Output of a DFT surrogate for known or invented materials (not calculations).

crystal; method; remark; work of separation (WoS) [J m-2]
Fm-3m CsH(100) on Fm-3m CaF2(110); ML-r2SCAN+rVV10; this method failed a lab check; 0.55
cubic ZnSe (110) deposited on cubic BaO (100); ML-r2SCAN+rVV10; this method failed a lab check; 0.47
trigonal NiTe2 (0001) deposited on orthorhombic BaB2Se6 (001); ML-r2SCAN+rVV10; this method failed a lab check; 0.26
AlB2-type YbSi2 (11-21) deposited on orthorhombic Zn2SnO4 (010) [spinel (110)], coincidence cell 3; ML-r2SCAN+rVV10; this method failed a lab check; 2.80